Machine-learning estimates for real and hypothetical materials

ML-r2SCAN run on KDyCu₆O₈ [Pm3̄] finished: energy separation to the next conduction band of the same spin = 0.02 eV
ML-r²SCAN+rVV10 run on TiMoNO₂F₂ [P3̄m1] finished: λ × ρ0 = 30.6 ×10⁻¹⁶ Ω m²